crystal & symmetry & method & largest gap in the phonon spectrum [1/cm] \\
\hline
As₃Cd₄N₂Sb₃Si₄ & P1̄ & ML-DFT (r2SCAN) & 230 \\